Estimates, from a fitted model

# ML-estimated lattice parameter [Å]; ML-estimated bulk modulus K [GPa]; ML-estimated melting point T_m [K]; ML-estimated Young's modulus [GPa]
tetragonal ZrAg2 (I4/mmm) is 3.538 113 1466 115
P3121 Se0.83Te0.17 is 4.611 17.0 575 34.7
hexagonal Y5Rh3 (P6_3/mcm) is 8.43 78 1393 52
hexagonal Al6B5Cl3O15 (P6_3/m) is 7.20 96 1456 152
cubic NbBiN (F-43m) is 4.125 97 1403 113
R-3c Sr3CaPtO6 is 9.89 120 2098 152
tetragonal LuCoSi (P4/nmm) is 5.276 122 1870 180
cubic As2.87Pt0.13In (P-43m) is 8.94 58 987 68